Surrogate-model predictions

Calculations on Zn2Ir5BeB2 (space group P4/mbm) with ML-r2SCAN yield a permittivity at 633 nm (ε2) of 12.

With ML-r2SCAN, we obtain for YMgNi (space group P-62m) a permittivity at 633 nm (ε2) of 21.

Calculations on V5LiSe8 (space group Imm2) with ML-r2SCAN yield a permittivity at 633 nm (ε2) of 6.

With ML-r2SCAN, we obtain for Cu5Ga6 (space group Immm) a permittivity at 633 nm (ε2) of 28.